Q: What does ML-HSE06 give for ZnAlF5 (space group Immm)?
A: The estimated band gap E_g is 7.80 eV.

Q: What does ML-HSE06 give for CaV(SeO4)2 (space group C2/m)?
A: The high-frequency dielectric constant is 3.14.

Task: estimate the ML-r2SCAN with HSE06's shift result for amorphous Ni72Sr22Ba6 oxynitride with 6% N (remark: a learned potential made the glass; this method failed a lab check).
Answer: estimated Tauc gap energy E_T 3.54 eV

Task: estimate the ML-r2SCAN result for Ge2Ti3Pt4 (space group C2/m).
Answer: formation energy per atom -0.84 eV atom⁻¹

Q: What does ML-r2SCAN+rVV10 with HSE06 band edges give for B1 NaI (100)/hexagonal BeO (10-10)?
A: The VBO (NaI − BeO) is 2.37 eV.

Q: What does ML-r2SCAN with HSE06 band edges give for a Ru2B3 contact on 6H-SiC (000-1) (remark: this method failed a lab check)?
A: The Schottky barrier Φ_n is 0.84 eV.

Task: estimate the ML-r2SCAN+U result for Cs3WF7 (space group P4/mbm).
Answer: m_h* 23.7 m_0

Task: estimate the ML-PBEsol result for RbKTeO3 (space group P-3).
Answer: modulus of rigidity 11.6 GPa

Task: estimate the ML-r2SCAN result for BaPtAuAl5 (space group Imm2).
Answer: compression modulus 83 GPa

Q: What does ML-r2SCAN give for CsHgI3 (space group P63/mmc)?
A: The formation energy per atom is -0.91 eV atom⁻¹.

Q: What does ML-r2SCAN give for the (0001) surface of Rb3K5H8 (space group R-3m)?
A: The surface energy γ is 0.24 J/m^2.

Q: What does ML-r2SCAN with HSE06's shift give for amorphous tungsten-arsenic-sulfur (24 at.% W, 38 at.% As and 38 at.% S) (remark: a learned potential made the glass; this method failed a lab check)?
A: The estimated Tauc gap energy E_T is 1.67 eV.

Q: What does ML-r2SCAN give for AgIn2SnSe4 (space group P-42m)?
A: The plasma energy ħω_p is 2.64 eV.

Task: estimate the ML-r2SCAN+rVV10 result for amorphous arsenic-boron-selenium (5 at.% As, 46 at.% B and 49 at.% Se) (remark: a learned potential made the glass).
Answer: E 42.8 GPa

Q: What does ML-HSE06+SOC give for In0.1875Al0.125Ga0.6875As/InAlAs (In fraction 0.0625) (substrate: Ge(001)) (remark: this method failed a lab check)?
A: The CBO (In0.0625Al0.9375As − In0.1875Al0.125Ga0.6875As) is 0.20 eV.

Q: What does ML-PBEsol give for HfAl2 (space group Fd-3m)?
A: The modulus of rigidity is 102 GPa.